Estimates, from a fitted model

Columns: ML-estimated Debye temperature [K]; ML-estimated formation enthalpy [eV/atom]
Gd2Rh5Ti4: 278 -0.78
EuLi2Mg2Si2: 380 -0.42
Zr2Ni0.46Fe0.54: 235 -0.28
K$_5$GeBi$_3$: 139 -0.47
BaPd13: 257 -0.14
TaPd$_{0.25}$Sn$_{0.75}$Te$_5$: 150 -0.27
TaNbTiP$_3$: 513 -1.1
HfTaHN3: 463 -1.2